monoclinic C6H8KNO4 (space group C2/c) by ML-r2SCAN+rVV10 and r2SCAN -> mean polar LO phonon energy 34.3 meV
chromium(110) bonded to Sr-terminated orthorhombic perovskite-structured strontium zirconate (010) by ML-r2SCAN+rVV10 -> vertical distance across the interface 2.40 Å
Y2Ag3Zn (space group R-3m) by ML-r2SCAN -> negative of the ratio of the real to the imaginary part of the permittivity at 633 nm 1.11
orthorhombic La6Te4As4P (space group Amm2) by ML-r2SCAN+rVV10 -> universal elastic anisotropy (AU) 0.42
nickel(001) bonded to MnP-structured nickel germanide (111) by ML-r2SCAN+rVV10 -> vertical distance across the interface 1.69 Å
ZnSe0.875Te0.125/In0.125Ga0.875As on GaAs(001) by ML-HSE06 with spin–orbit coupling -> predicted energy gap of In0.125Ga0.875As 1.09 eV
monoclinic In2Te2Se (space group Cc) by ML-r2SCAN+rVV10 and r2SCAN -> maximum piezoelectric coupling k² for the thickness mode 1.54 %
TiCu4ZnGa2 (space group P4/mmm) by ML-r2SCAN -> CIE 1976 lightness 79.0
Nb3Cr8Pt (space group R3m) by ML-r2SCAN -> P(EF) 2 %
tetragonal Ge5Pd2Cu (space group I4/mmm) by ML-r2SCAN -> total solar absorptance of an opaque surface 25.9 %
zinc oxide (0001) covered by C49-TiSi2 by ML-r2SCAN with HSE06 band edges (remark: this method failed a lab check) -> ΦBp 3.34 eV
monoclinic Sn8Cu4Mg9Ca13 (space group C2/m) by ML-r2SCAN -> C11 77 GPa
hexagonal Ca3AlO3P (space group P63/mmc), 300 K by ML-r2SCAN -> wavenumber below which vibrational modes carry 50% of the heat current 81.9 cm^-1
Im-3m Li(110) on Fm-3m LaS(100) by ML-r2SCAN+rVV10 -> work function difference (Li minus LaS) 1.20 eV
monoclinic Rb6NbAs3Pb2O4 (space group P2) by ML-r2SCAN+rVV10 -> crystal density 4.54 g/cm3
orthorhombic InZnZr (space group Amm2) by ML-r2SCAN -> density of states at the Fermi energy 0.426 per eV per atom